Learned estimates of DFT results (not simulated directly).

Crystal & Functional & Electron barrier [eV] \\
\hline
film of Mo(110) on In2O3(0001) (corundum type) & ML-r2SCAN+rVV10 with HSE06 band edges & -0.7 \\
film of TiAl(101) on rock salt-type NaCl(001) & ML-r2SCAN+rVV10 with HSE06 band edges & 2.2 \\
film of Na(110) on rock salt-type NaF(001) & ML-r2SCAN+rVV10 with HSE06 band edges & 1.9 \\
Li(110) on K-ended KMgF3(001) (cubic perovskite structure) & ML-r2SCAN+rVV10 with HSE06 band edges & 2.3 \\
Ir(001) on LiYF4(112) (scheelite structure) & ML-r2SCAN+rVV10 with HSE06 band edges & 4.9 \\
film of Pb(111) on Sr-ended orthorhombic perovskite-type SrZrO3(101) & ML-r2SCAN+rVV10 with HSE06 band edges & 2.2 \\
film of Nb(110) on Sr-ended orthorhombic perovskite-type SrSnO3(010) & ML-r2SCAN+rVV10 with HSE06 band edges & -0.2 \\
film of Ag(111) on M′-fergusonite-type YTaO4(010) & ML-r2SCAN+rVV10 with HSE06 band edges & 1.2 \\
film of W(110) on pseudobrookite-type Ta3N5(110) & ML-r2SCAN+rVV10 with HSE06 band edges & 0.4 \\
film of Os(0001) on olivine-type Mg2SiO4(100) & ML-r2SCAN+rVV10 with HSE06 band edges & 3.7 \\
Ga(010) on SrMoO4(001) (scheelite structure) & ML-r2SCAN+rVV10 with HSE06 band edges & 0.8 \\
film of Rh(001) on fluorite-type CaF2(111) & ML-r2SCAN+rVV10 with HSE06 band edges & 4.2 \\
film of Ru(0001) on Ga2O3(11−20) (corundum type) & ML-r2SCAN+rVV10 with HSE06 band edges & 1.1 \\
RuAl(110) on MgF2(110) (rutile structure) & ML-r2SCAN+rVV10 with HSE06 band edges & 2.9 \\
film of Cu3Au(111) on fluorite-type ThO2(110) & ML-r2SCAN+rVV10 with HSE06 band edges & 3.5 \\
film of Pt(001) on fluorite-type PbF2(111) & ML-r2SCAN+rVV10 with HSE06 band edges & 3.2 \\
film of Sn(100) on rhombohedral trifluoride-type AlF3(11−20) & ML-r2SCAN+rVV10 with HSE06 band edges & 1.4 \\
film of Rh(111) on X1 oxyorthosilicate-type La2SiO5(100) & ML-r2SCAN+rVV10 with HSE06 band edges & 3.2 \\
film of Zr(0001) on Zr-ended orthorhombic perovskite-type CaZrO3(010) & ML-r2SCAN+rVV10 with HSE06 band edges & 1.3 \\
K(110) on Nb2O5(100) (B-type pentoxide structure) & ML-r2SCAN+rVV10 with HSE06 band edges & 0.2 \\
film of Bi(0001) on rock salt-type MgO(001) & ML-r2SCAN+rVV10 with HSE06 band edges & 4.2 \\
film of Ag(001) on fluorite-type SrF2(110) & ML-r2SCAN+rVV10 with HSE06 band edges & 4.0 \\
film of Pb(001) on fluorite-type CaF2(110) & ML-r2SCAN+rVV10 with HSE06 band edges & 4.5 \\
film of Al3Sc(111) on zircon-type YVO4(110) & ML-r2SCAN+rVV10 with HSE06 band edges & 0.3 \\
film of Rh(111) on Al2O3(0001) (corundum type) & ML-r2SCAN+rVV10 with HSE06 band edges & 5.7 \\
Pt(111) on Y2O3(110) (bixbyite structure) & ML-r2SCAN+rVV10 with HSE06 band edges & 3.1 \\
AgMg(110) on LiF(001) (rock salt structure) & ML-r2SCAN+rVV10 with HSE06 band edges & 5.0 \\
Pd(111) on Sb2O3(100) (valentinite structure) & ML-r2SCAN+rVV10 with HSE06 band edges & 1.6 \\
film of CoAl(110) on K2NiF4-type Sr2TiO4(001) & ML-r2SCAN+rVV10 with HSE06 band edges & 0.7 \\
Cu(111) on LaInO3(100) (orthorhombic perovskite structure) & ML-r2SCAN+rVV10 with HSE06 band edges & 1.6 \\
Re(0001) on HfO2(210) (polar orthorhombic hafnia structure) & ML-r2SCAN+rVV10 with HSE06 band edges & 2.5 \\
Mo(110) on In2O3(11−20) (corundum structure) & ML-r2SCAN+rVV10 with HSE06 band edges & -0.7 \\